Estimates from a network trained on simulations for possibly hypothetical materials.

We ran ML-r2SCAN+rVV10 with HSE06 band edges on Fm-3m PbS(110) on Fm-3m K2S(111) and found that its VBO (film relative to the substrate) is 1.2 eV.
We ran ML-DFT (r2SCAN) on Zr₃Co₃Ni₄Te₁₆ (P-3m1) and found that its heat of formation is -0.5 eV atom⁻¹.
When Ta(110) on YF3(111) (β-YF3 structure) is calculated with ML-r2SCAN+rVV10 (remark: this method failed a lab check), the interfacial work of separation is 1.0 J/m².
When Pd13Zn3 (Amm2) is calculated with ML-DFT (r2SCAN), the compression modulus is 175 GPa.
When Nb₄TlCdS₈ (Pmc2₁) is calculated with ML-DFT (r2SCAN), the compression modulus is 59 GPa.
When V₈Si₃AsRh₁₂ (P-1) is calculated with ML-DFT (r2SCAN), the heat of formation is -0.6 eV atom⁻¹.
When Ia-3 Lu2O3(110) on R-3m CdCl2(0001) is calculated with ML-r2SCAN+rVV10 with HSE06 band edges, the VBO (film relative to the substrate) is 2.9 eV.
We ran ML-DFT (r2SCAN) on ZrPt₂Ge₂ (I4/mmm) and found that its heat of formation is -0.6 eV atom⁻¹.